Machine-learning estimates, not calculations

Formula & Symmetry & System & Theory & Remark & Result \\
\hline
zinc-blende GaAs & F-43m & N on As's site next to interstitial Co & ML-predicted DFT-HSE06 & - & pair binding energy for neutral defects (isolated defects minus complex) 0.12 eV \\
4H-SiC & P63mc, no. 186 & Ru(C)–S(C) complex & ML-DFT-HSE06 & - & pair binding energy for Ru(C)^3+ + S(C)^2+ -> (Ru(C)-S(C))^5+ (isolated defects minus complex) -2.13 eV \\
hexagonal GaN & - & Ca(Ga)–La(Ga) complex & estimated DFT-HSE06 & shallow levels aren't counted & (+/0) thermodynamic transition level above the valence band edge 0.22 eV \\
bixbyite In2O3 & Ia-3, no. 206 & Mn(i)–N(i) complex & ML-DFT-HSE06 & - & pair binding energy for Fermi level at the conduction band minimum (isolated defects minus complex) 1.42 eV \\
α-quartz GeO2 & - & Hf(Ge)–Sn(Ge) complex & ML-DFT-HSE06 & shallow levels aren't counted & (+/0) thermodynamic transition level above the valence band edge 0.44 eV \\
2H-MoS2 & P63/mmc, no. 194 & La(Mo)–W(Mo) complex & ML-DFT-HSE06 & - & pair binding energy for La(Mo)^+ + W(Mo)^0 -> (La(Mo)-W(Mo))^+ (isolated defects minus complex) 0.07 eV \\
ordered Hf0.5Zr0.5O2 & Pc, no. 7 & Cr(i)–N(i) complex, an ordered alloy & ML-estimated DFT-HSE06 & shallow levels aren't counted & (2+/+) thermodynamic transition level below the conduction band edge 3.27 eV \\
baddeleyite-type HfO2 & - & Al(Hf)–B(Hf) complex & surrogate DFT-HSE06 & - & pair binding energy for Al(Hf)^0 + B(Hf)^0 -> (Al(Hf)-B(Hf))^0 (isolated defects minus complex) 1.5 eV \\
2H-WSe2 & - & Te(Se)–Va(W) complex & estimated DFT-HSE06 & - & pair binding energy for neutral defects (isolated defects minus complex) 0.62 eV \\
ZnSe & F-43m & Be migration by the interstitial mechanism, zinc-blende, charge +2 & estimated DFT-HSE06 & - & migration barrier 0.75 eV \\
wurtzite AlN & P63mc & Mg on Al's site next to P on Al's site & ML-estimated DFT-HSE06 & shallow levels aren't counted & (+/-) thermodynamic transition level above the valence band edge 4.4 eV \\
InGaZnO4 & P2/m & Ca on In's site next to interstitial H, an ordered alloy & estimated DFT-HSE06 & - & pair binding energy for Ca(In)^0 + H(i)^+ -> (Ca(In)-H(i))^+ (isolated defects minus complex) 0.38 eV \\
beta-Si3N4 & - & P(Si)–Te(N) complex & ML-estimated DFT-HSE06 & - & pair binding energy for neutral defects (isolated defects minus complex) 4 eV \\
cubic GaP & - & F(P)–H(i) complex & ML-estimated DFT-HSE06 & - & pair binding energy for F(P)^0 + H(i)^+ -> (F(P)-H(i))^+ (isolated defects minus complex) 2.04 eV \\
monoclinic Ga2O3 & - & Si(Ga)–Li(i) complex & ML-DFT-HSE06 & - & pair binding energy for Si(Ga)^+ + Li(i)^+ -> (Si(Ga)-Li(i))^2+ (isolated defects minus complex) -0.36 eV \\
α-quartz SiO2 & - & Lu(Si)–Na(i) complex & ML-estimated DFT-HSE06 & shallow levels aren't counted & (+/0) thermodynamic transition level above the valence band edge 1.13 eV \\
alpha-Al2O3 & - & Ca(Al)–Fe(Al) complex & ML-DFT-HSE06 & - & pair binding energy for neutral defects (isolated defects minus complex) 1.01 eV \\
Si2N2O & Cmc21, no. 36 & Ga(O)–Lu(Si) complex & ML-estimated DFT-HSE06 & - & pair binding energy for neutral defects (isolated defects minus complex) 3.14 eV \\
zinc-blende InP & F-43m, no. 216 & P(In)–Cl(i) complex & estimated DFT-HSE06 & - & pair binding energy for P(In)^+ + Cl(i)^- -> (P(In)-Cl(i))^0 (isolated defects minus complex) 1.23 eV \\
diamond cubic Si & Fd-3m & Au on Si's site next to Pt on Si's site & ML-estimated DFT-HSE06 & shallow levels aren't counted & (0/-) thermodynamic transition level above the valence band edge 0.57 eV \\
zinc-blende Si0.5Ge0.5 & F-43m, no. 216 & Au(Ge)–Bi(Si) complex, an ordered alloy & ML-predicted DFT-HSE06 & - & pair binding energy for Au(Ge)^2- + Bi(Si)^+ + e⁻ -> (Au(Ge)-Bi(Si))^2- (isolated defects minus complex) 1.17 eV \\
fluorite CaF2 & - & Nb(Ca)–Li(i) complex & ML-predicted DFT-HSE06 & - & pair binding energy for Nb(Ca)^- + Li(i)^+ -> (Nb(Ca)-Li(i))^0 (isolated defects minus complex) 1.23 eV \\
diamond-cubic Ge & Fd-3m, no. 227 & Te(Ge)–Cu(i) complex & ML-predicted DFT-HSE06 & - & pair binding energy for Te(Ge)^2+ + Cu(i)^+ + 2 e⁻ -> (Te(Ge)-Cu(i))^+ (isolated defects minus complex) 0.01 eV \\
tetragonal ZrO2 & P42/nmc, no. 137 & interstitial Ru diffusion, q = 0 & estimated DFT-HSE06 & - & migration barrier 1.68 eV \\